Surrogate-model predictions

crystal  method  remark  work of separation [J/m²]
P63/mmc CrSb(10-10) on P6/mmm CoSn(10-10)  ML-r²SCAN+rVV10  -  3.04
LaRh(010) deposited on AlInN₂(100) [wurtzite (11-20)]  ML-r²SCAN+rVV10  this method failed a lab check: work of separation  2.41
P6/mmm YGa2(11-20) on R-3m MoB2(01-12)  ML-r²SCAN+rVV10  -  3.24
YPt₃(100) deposited on Ba₃Nb₂O₈(011̄2)  ML-r²SCAN+rVV10  this method failed a lab check: work of separation  1.06
Pt(111)/Ti₂N(111)  ML-r²SCAN+rVV10  this method has passed no lab check, and failed one on pairs that react  4.35
SrAg₅(0001) deposited on Ti₃AlC(100)  ML-r²SCAN+rVV10  -  2.23
Na(111) deposited on YPd₃(111)  ML-r²SCAN+rVV10  -  1.51
AgCu₂PS₄(010) deposited on RbN₃(100)  ML-r²SCAN+rVV10  -  0.41
Sc₃InN(100) deposited on Lu₂Ti₂O₇(100)  ML-r²SCAN+rVV10  this method failed a lab check: work of separation  1.83
RbTbS₂(101̄4) deposited on trigonal GeO₂(101̄0)  ML-r²SCAN+rVV10  -  1.32
Fm-3m PtSn2(110) on I4/mmm Sr3Ti2O7(001)  ML-r²SCAN+rVV10  this method failed a lab check: work of separation  0.67
Cr₃C₂(100) deposited on ZnSe(100)  ML-r²SCAN+rVV10  this method failed a lab check: work of separation  2.25
CuSe₂(010) deposited on ferroelectric orthorhombic HfO₂(210)  ML-r²SCAN+rVV10  this method failed a lab check: work of separation  0.69
Ti₈C₅(011̄2) deposited on MgSe(100)  ML-r²SCAN+rVV10  this method failed a lab check: work of separation  1.07
Fddd Sc2Te3(001) on I4/mmm SnF4(001)  ML-r²SCAN+rVV10  -  0.47
Cu₃Al(100) deposited on Nb(100)  ML-r²SCAN+rVV10  -  3.44
NbSb₂(101̄) deposited on YRh₂(111)  ML-r²SCAN+rVV10  -  2.49
Li₂O(111) deposited on AgScO₂(0001)  ML-r²SCAN+rVV10  -  1.16
Fddd TiSi2(111) on Fm-3m PtIn2(111)  ML-r²SCAN+rVV10  -  1.68
Os(0001) deposited on Bi(011̄2)  ML-r²SCAN+rVV10  -  2.68
ZnSe(110) deposited on OsSb₂(101)  ML-r²SCAN+rVV10  -  0.84
Ir(001)/NiSi(210)  ML-r²SCAN+rVV10  this method has passed no lab check, and failed one on pairs that react  4.63
Fd-3m ZrW2(110) on P63/mmc Zr(0001)  ML-r²SCAN+rVV10  -  4.52
Pt₃Si(110) deposited on Nb₆C₅(111̄)  ML-r²SCAN+rVV10  -  3.67